Estimates, from a fitted model

compound | ML-estimated volume per atom [Å³]
Ce₂GeAg₅ = 21.4
BaMgLa2Se5 = 27.7
Ca₅B₃N₉F = 13.31
Y₄.₅Tb₀.₅Mg₅Al₁₂Fe₄Si₆ = 17.26
LuCo2Si2 = 14.33
Ba₄In₃Zn₂F₂₁ = 14.38
P213 K2Ca2Se3O12 = 15.54
Ca₅B₃BrO₉ = 13.35